According to ML-r2SCAN+rVV10, RbPtBi (I4/mmm) has a bulk modulus K of 26 GPa.

According to ML-r2SCAN+rVV10, R-3m Ti8C5(0001) on I-42d CaGeN2(101) (remark: this method failed a lab check) has an ideal work of separation of 3.4 J/m2.

At the ML-r2SCAN+D3 level, non-crystalline germanium-arsenic-tellurium (23 at.% Ge, 16 at.% As and 61 at.% Te) (remark: a learned potential made the glass) shows a formation energy of 0.1 eV atom⁻¹.

According to ML-r2SCAN meta-GGA, a (310)-oriented surface of Ru3Sr2O8 (C2/m, #12) has an ionization potential of 4.3 eV.

At the ML-r2SCAN+rVV10 level, non-crystalline P-Si-Ti-Bi-O (cation ratio P:Si:Ti:Bi = 69:17:11:3) (remark: a learned potential made the glass) shows a formation energy of -2.5 eV atom⁻¹.

According to ML-r2SCAN meta-GGA, a (110)-oriented surface of AuV3 (Fm-3m, #225) has an E_vac − EF of 4.6 eV.

At the ML-r2SCAN meta-GGA level, Mg and Zn on each other's sites in Mg2Zn (P63/mmc, #194) (charge: 0) shows a close anti-site pair energy of 0.7 eV.

At the ML-r2SCAN with HSE06 band edges level, the silicon vacancy (V_Si) in Mn3Zn3SiSnO10 (P21, #4) (remark: further charges may be stable) shows a (+/0) defect level above the top of the valence band of 0.8 eV.

According to ML-r2SCAN meta-GGA, a (107)-oriented surface of titanium(III) oxide (Immm, #71) has an E_vac − EF of 2.8 eV.

According to ML-r2SCAN+rVV10, a tetragonal chromium dioxide (100)/hexagonal molybdenum diselenide (0001) stack (remark: this method failed a lab check) has an ideal work of separation of 0.4 J/m2.

According to ML-r2SCAN with HSE06's shift, non-crystalline Hf-doped CaO (9 cation % Hf) (remark: a learned potential made the glass; this method failed a lab check) has an estimated Tauc gap of 4.5 eV.

According to ML-r2SCAN meta-GGA, Ru2ScLi9S3O6F9 (P3m1, #156) has a plasma energy of 0.8 eV.

At the ML-r2SCAN+rVV10 with HSE06 band edges level, the cubic copper niobium sulfide (110)/trigonal tin diselenide (0001) heterointerface shows a barrier height for holes going from Cu3NbS4 to SnSe2 of 0.5 eV.

According to ML-r2SCAN+rVV10 with HSE06 band edges, Cmcm Y3Ge4(001) on P-1 CaGe2O5(100) (remark: this method failed a lab check) has an electron injection barrier of 0.6 eV.

According to ML-HSE06 with spin–orbit coupling, the GaAs0.5625P0.3125Sb0.125/GaAs0.4375P0.4375Sb0.125 heterojunction grown on GaAs(001) (remark: this method failed a lab check) has a barrier height for electrons going from GaAs0.5625P0.3125Sb0.125 to GaAs0.4375P0.4375Sb0.125 of 0.1 eV.

At the ML-r2SCAN+rVV10 level, the tantalum carbide (100)/1L-SnS2 junction shows a work of separation without relaxation of 1.3 J/m2.